Surrogate-model predictions

{"compound": "wurtzite GaN", "space_group": "P63mc", "system": "C on Ga's site next to interstitial K", "method": "ML-DFT-HSE06", "pair binding energy for Fermi level at the conduction band minimum (> 0 is attractive) [eV]": 1.05}
{"compound": "bixbyite Sc2O3", "system": "iron–tungsten complex (Fe_Sc–W_Sc)", "method": "ML-estimated DFT-HSE06", "pair binding energy for neutral defects (> 0 is attractive) [eV]": 2}
{"compound": "anatase TiO2", "system": "germanium–vacancy complex (Ge_Ti–V_Ti)", "method": "ML-DFT-HSE06", "pair binding energy for neutral defects (> 0 is attractive) [eV]": 0.33}
{"compound": "wurtzite BeO", "space_group": "P63mc", "system": "fluorine–scandium complex (F_O–Sc_Be)", "method": "ML-predicted DFT-HSE06", "pair binding energy for Fermi level at the valence band maximum (> 0 is attractive) [eV]": -0.69}
{"compound": "tungstenite (WS2)", "space_group": "P63/mmc", "system": "silicon–titanium complex (Si_S–Ti_W)", "method": "ML-DFT-HSE06", "pair binding energy for Fermi level in the middle of the gap (> 0 is attractive) [eV]": 0.08}
{"compound": "c-BAs", "system": "aluminum–iron complex (Al_B–Fe_i)", "method": "ML-estimated DFT-HSE06", "pair binding energy for neutral defects (> 0 is attractive) [eV]": 0.17}
{"compound": "wurtzite AlN", "space_group": "P63mc", "system": "tin–potassium complex (Sn_Al–K_i)", "method": "surrogate DFT-HSE06", "pair binding energy for Sn_Al⁻¹ + K_i⁻¹ -> (Sn_Al-K_i)⁻² (> 0 is attractive) [eV]": 1.15}
{"compound": "beta-Si3N4", "space_group": "P63/m", "system": "P on N's site next to a vacancy of N", "method": "estimated DFT-HSE06", "pair binding energy for P_N⁰ + V_N⁰ -> (P_N-V_N)⁰ (> 0 is attractive) [eV]": 0.96}
{"compound": "ceria (CeO2)", "system": "zirconium–sodium complex (Zr_Ce–Na_i)", "method": "ML-estimated DFT-HSE06", "pair binding energy for Zr_Ce⁰ + Na_i⁺¹ -> (Zr_Ce-Na_i)⁺¹ (> 0 is attractive) [eV]": 0.37}
{"compound": "rhombohedral LaAlO3", "space_group": "R-3c", "system": "lutetium–carbon complex (Lu_Al–C_i)", "method": "surrogate DFT-HSE06", "pair binding energy for Lu_Al⁰ + C_i⁻¹ -> (Lu_Al-C_i)⁻¹ (> 0 is attractive) [eV]": 0.43}
{"compound": "wurtzite ZnO", "system": "phosphorus–chlorine complex (P_Zn–Cl_i)", "method": "ML-predicted DFT-HSE06", "pair binding energy for P_Zn⁺¹ + Cl_i⁺¹ -> (P_Zn-Cl_i)⁺² (> 0 is attractive) [eV]": 0.09}
{"compound": "A-type La2O3", "system": "scandium–strontium complex (Sc_La–Sr_La)", "method": "surrogate DFT-HSE06", "pair binding energy for Sc_La⁺¹ + Sr_La⁰ -> (Sc_La-Sr_La)⁺¹ (> 0 is attractive) [eV]": 0.51}